Estimates, from a fitted model

For each compound: ML-estimated Vickers hardness [GPa]; ML-estimated shear modulus G [GPa]; ML-estimated volume per atom [Å³/atom]
SbTe0.9AuSe0.1 = 2.41, 21.7, 26.8
CeCuB$_2$ = 12.2, 70, 13.45
CoSbSe = 8.7, 75, 18.25
CrAl$_{12}$ = 3.09, 48.1, 16.42
MnZn2 = 2.62, 46.0, 14.52
Cu$_2$SnPt = 3.30, 38.0, 14.54
LaMgV = 1.87, 22.8, 24.6
MnTl$_3$Fe$_3$F$_{11}$ = 1.80, 23.1, 15.32